Estimates, from a fitted model

For each compound: ML-estimated melting point T_m [K]; ML-estimated formation enthalpy [eV/atom]; ML-estimated volume per atom [Å³/atom]
cubic OBr4 (space group Pa-3) 270 -0.11 29
cubic VAgO2 (space group Fm-3m) 1900 -1.8 11.7
TcRbS4 860 -0.74 27
ZnIn2 480 -0.05 22
CuSi 940 -0.04 14.0
Mg3Sc 1100 -0.10 23
AgSb 690 0.02 23
Tm2MnC4 (space group Ibam) 2000 -0.40 12.5
Cu0.4Tl0.6F 710 -1.6 17.7
Hf0.04Zr0.96NCl 1600 -2.1 17.5
MoCdSeO6 960 -1.5 13.9
KCl0.25Br0.75 980 -2.1 35
Rb2PdCl4 750 -1.6 32
hexagonal Cu5La (space group P6/mmm) 1200 -0.13 15.9
CsSi2 1000 -0.15 32
Rb2SI6 720 -0.68 40
EuSi 1600 -0.72 25
Pt3B 1500 -0.19 13.2
Bi2HgSe4 930 -0.30 28
K3Sb7Se12 780 -0.51 30
Cl3SV 480 -1.1 24
Ca3SrH8 1200 -0.61 12.8
MnEr 1400 -0.06 21
NbPd2 (space group I4/mmm) 1900 -0.36 15.3
orthorhombic CuZnP (space group Pnma) 1200 -0.27 14.8
Eu0.5Gd0.5S1.01O0.015 2200 -2.4 24
TiH4 700 -0.17 6.6
EuNaO2 1900 -2.8 14.4
LiO3Cl 500 -0.78 12.7
K4TbCl7 980 -2.4 31
Sm2Mn3B6 2000 -0.54 11.2
Au2Pd3Sn2Nb6Tb2 1700 -0.47 18.8